Formula & Space group & Theory & Surface energy [J/m^2] \\
\hline
Ir$_3$Nb(100) surface & Pm$\bar{3}$m & ML-r²SCAN & 3.32 \\
Ba$_3$S$_5$V(10$\bar{1}$0) surface & P6$_3$/mcm & ML-r²SCAN & 0.47 \\